Surrogate-model predictions

An extra, interstitial O atom beside a Cd_Ga substitution in β-Ga2O3 was studied in estimated HSE06 (remark: shallow levels aren't counted), where its transition level above valence band (+2/+1) equals 0.43 eV. The 1NN complex of C at a site normally held by Al with one Ni atom in an interstitial position in α-Al2O3 was studied in ML-predicted HSE06 (remark: shallow levels aren't counted), where its -3/-4 charge-state transition energy above the VBM equals 7.29 eV. A N atom at an interstitial site beside Ta at a Ge site in rutile GeO2 (P42/mnm) was studied in surrogate HSE06 (remark: shallow levels aren't counted), where its transition level above valence band (+3/+2) equals 0.55 eV. Within ML-estimated HSE06, the nearest-neighbour pair of Fe substituting for Si and an interstitial K atom in Si2N2O (Cmc21) (remark: shallow levels aren't counted) is found to have a ε(0/-1) referenced to the valence band edge of 3.6 eV. Within ML-estimated HSE06, interstitial Cl next to interstitial Cr in bixbyite In2O3 (remark: shallow levels aren't counted) is found to have a transition level above valence band (+3/+2) of 1.78 eV. Within ML-HSE06, a single K interstitial immediately neighbouring substitutional H on the Si site in 4H-SiC (remark: shallow levels aren't counted) is found to have a 0/-1 level, VBM-referenced of 1.16 eV. One C atom in place of a host O atom and substitutional P on the O site on neighbouring sites in MgO (Fm-3m) was studied in ML-estimated HSE06 (remark: shallow levels aren't counted), where its +3/+2 level relative to the VBM equals 2.12 eV. C in place of one Te atom beside As at a Te site in sphalerite ZnTe was studied in ML-predicted HSE06 (remark: shallow levels aren't counted), where its transition level above valence band (+1/-1) equals 0.22 eV. Within ML-predicted HSE06, one K atom in an interstitial position with substitutional La on the Zr site as its nearest neighbour in monoclinic ZrO2 (remark: shallow levels aren't counted) is found to have a transition level above valence band (+2/+1) of 0.3 eV. A single Na interstitial with a vacant O site as its nearest neighbour in HfZrO4 (Pc) (an ordered alloy) was studied in ML-estimated HSE06 (remark: shallow levels aren't counted), where its transition level above valence band (0/-1) equals 4.83 eV. Zn on Sc's site next to interstitial Cl in cubic Sc2O3 was studied in ML-predicted HSE06 (remark: shallow levels aren't counted), where its transition level above valence band (-1/-2) equals 4.25 eV. A Ni_i interstitial beside Ag on the Zn site in wurtzite ZnO (P63mc) was studied in ML-predicted HSE06 (remark: shallow levels aren't counted), where its location of ε(+1/0) above the valence band edge equals 1.41 eV. Within ML-predicted HSE06, Li on Hf's site next to interstitial Mn in baddeleyite-type HfO2 (remark: shallow levels aren't counted) is found to have a thermodynamic +1/0 level above the valence band of 1.92 eV. The Sc-on-Ge substitution next to the Ag-on-Si substitution in zinc-blende SiGe (an ordered alloy) was studied in ML-estimated HSE06 (remark: shallow levels aren't counted), where its transition level for -1/-2 relative to the VBM equals 0.75 eV. P on N's site next to interstitial H in hexagonal BN was studied in ML-predicted HSE06 (remark: shallow levels aren't counted), where its transition level above valence band (+1/-1) equals 3.16 eV. Within ML-predicted HSE06, the Nb_In-Cr_i pair in zinc-blende InP (F-43m) (remark: shallow levels aren't counted) is found to have a position of the +3/+2 level above the VBM of 0.09 eV. The Cd_Sn-Zn_Sn pair in rutile SnO2 was studied in estimated HSE06 (remark: shallow levels aren't counted), where its position of the 0/-1 level above the VBM equals 1.01 eV. Within estimated HSE06, an interstitial C atom adjacent to an extra K atom between lattice sites in Cu2O (Pn-3m) (remark: shallow levels aren't counted) is found to have a 0/-1 charge-state transition energy above the VBM of 1.25 eV. Within estimated HSE06, one N atom in place of a host As atom with Na on the In sublattice as its nearest neighbour in CuAu-I ordered InGaAs2 (an ordered alloy) (remark: shallow levels aren't counted) is found to have a (0/-1) level measured from the valence band maximum of 0 eV. The Na_Si-Co_i pair in hafnon (HfSiO4) was studied in estimated HSE06 (remark: shallow levels aren't counted), where its ε(+3/+2) above the valence band maximum equals 0.04 eV. Substitutional Nb on the Si site with substitutional Mn on the Si site as its nearest neighbour in β-Si3N4 (P63/m) was studied in surrogate HSE06 (remark: shallow levels aren't counted), where its +1/0 level, VBM-referenced equals 1.32 eV. One F atom in place of a host Se atom as a nearest neighbour of a vacant W site in 2H-WSe2 (P63/mmc) was studied in estimated HSE06 (remark: shallow levels aren't counted), where its (-1/-2) level measured from the valence band maximum equals 0.95 eV. A single Zn atom replacing Ga and F substituting for P on neighbouring sites in zinc-blende GaP (F-43m) was studied in estimated HSE06 (remark: shallow levels aren't counted), where its position of the 0/-1 level above the VBM equals 1.55 eV. A nearest-neighbor pair of an extra, interstitial copper atom and a Li_Ce substitution in ceria (CeO2) (Fm-3m) was studied in surrogate HSE06 (remark: shallow levels aren't counted), where its location of ε(-1/-2) above the valence band edge equals 2.5 eV.